Estimates, from a fitted model

# ML-estimated band-gap energy [eV]; ML-estimated volume per atom V₀ [Å³/atom]; ML-estimated bulk modulus [GPa]
InKTe$_{2}$S$_{6}$ = 2.0, 27, 20
Cr$_{2}$Li$_{2}$Sr$_{6}$As$_{8}$O = 0.43, 24, 49
Tb<sub>4</sub>InPS<sub>9</sub> = 2.3, 22, 67
P$_{3}$AuO$_{9}$F$_{3}$ = 2.6, 14.4, 16
In0.53Ga0.37Al0.1As0.75P0.25 = 1.3, 25, 69
Al$_{0.5}$Ga$_{0.5}$Se = 2.2, 24, 29
As2Ir0.9Rh0.1 = 1.0, 17.2, 180
InKAs$_{2}$O$_{7}$ = 4.1, 14.7, 55
K8Sn4HgSe13 = 2.1, 31, 17
Rb$_{4}$Se$_{11}$Ge$_{2}$ = 2.0, 31, 16
C$_{0.97}$N$_{0.03}$ = 2.6, 8.4, 150
Pb$_{0.9}$Ag$_{0.1}$Se = 0.39, 28, 49
SnS$_{0.94}$Te$_{0.06}$ = 1.1, 25, 34
V$_{4}$In$_{0.3}$Ga$_{0.7}$Se$_{8}$ = 0.18, 20, 80
BeAs = 1.0, 14.7, 90
K$_{3}$SbS$_{1.5}$O$_{1.5}$ = 3.0, 26, 21